Estimated by a model fitted to DFT

Calculations on the Li2CO3(001) (zabuyelite structure)/Co(0001) interface with ML-r2SCAN+rVV10 (remark: this method failed a lab check: a work of adhesion's change between two substrates) yield a work of separation of 0.42 J/m².
With ML-r2SCAN+rVV10, we obtain for P-3m1 Sc2C(0001) on Cmcm CsCuO(110) (remark: this method failed a lab check: work of separation) a work of separation of 0.45 J/m².